Estimates for ideal, clean interfaces

formula, method, remark, W_sep [J m-2]
TiAl₃(001) (I4/mmm) on WSi₂(110) (I4/mmm), ML-r2SCAN+rVV10, -, 4.03
TiSb₂(101) (I4/mcm) on MoTe₂(001) (P2₁/m), ML-r2SCAN+rVV10, -, 0.53
Pb(001) on top of MoC(101̄0), ML-r2SCAN+rVV10, "this method has passed no lab check, and failed one on pairs that react", 1.47
Nb₄O₅(201) (P4₂/nmc) on C(111) (Fd3̄m), ML-r2SCAN+rVV10, this method failed a lab check: work of separation, 4.16
W(110) on top of ZrSiO₄(101), ML-r2SCAN+rVV10, this method failed a lab check: a work of adhesion's change between two substrates, 1.66
MoSi₂(001) (I4/mmm) on TaSi₂(101̄0) (P6₄22), ML-r2SCAN+rVV10, -, 3.31
ZnSiAs₂(110) (I4̄2d) on TlInSe₂(110) (I4/mcm), ML-r2SCAN+rVV10, -, 1.06
Zr₃Te(100) (I4̄) on CaGeN₂(001) (I4̄2d), ML-r2SCAN+rVV10, this method failed a lab check: work of separation, 3.05
Ba₂ZnAs₂(110) (Ibam) on LiC(112) (Immm), ML-r2SCAN+rVV10, -, 0.6
Pb(001) on top of La-terminated La₂SiO₅(010), ML-r2SCAN+rVV10, this method failed a lab check: a work of adhesion's change between two substrates, 0.53
Pm-3m YbHg(110) on Pm-3m SrMg(110), ML-r2SCAN+rVV10, -, 1.43
Rh(111) (Fm3̄m) on Ca₃SiO(001) (Pnma), ML-r2SCAN+rVV10, this method failed a lab check: work of separation, 2.14
Cr(111) (Im3̄m) on ZrO₂(100) (P4₂/nmc), ML-r2SCAN+rVV10, this method failed a lab check: work of separation, 2.23
Rh(110) (Fm3̄m) on Ra(110) (Im3̄m), ML-r2SCAN+rVV10, -, 2.7
WC(112̄0) (P6̄m2) on ErMg(110) (Pm3̄m), ML-r2SCAN+rVV10, -, 3.49
R-3m PdCoO2(01-15) on R32 Ni3Se2(10-11), ML-r2SCAN+rVV10, -, 1.69
BeF₂(101̄1) (P3₁21) on BaMg₂P₂(0001) (P3̄m1), ML-r2SCAN+rVV10, -, 0.87
BaTe₃(100) (P4̄2₁m) on CsPbBr₃(010) (Pnma), ML-r2SCAN+rVV10, -, 0.5
PbI₂(0001) (P6₃mc) on Sr₃GaN₃(0001) (P6₃/m), ML-r2SCAN+rVV10, -, 0.41
Cu₂ZnGeS₄(001) (I4̄2m) on BaI₂(100) (Pnma), ML-r2SCAN+rVV10, -, 0.33
Pt₆Si₅(001) (P2₁/m) on ZnV₂O₆(001) (C2/m), ML-r2SCAN+rVV10, this method failed a lab check: work of separation, 0.91
HoTl(110) (Pm3̄m) on TaN(101̄1) (P6̄2m), ML-r2SCAN+rVV10, -, 2.68
Fm-3m RbH(110) on P-62m SrP(10-10), ML-r2SCAN+rVV10, -, 0.85
Be(0001) on top of BaSO₄(100), ML-r2SCAN+rVV10, this method failed a lab check: a work of adhesion's change between two substrates, 0.54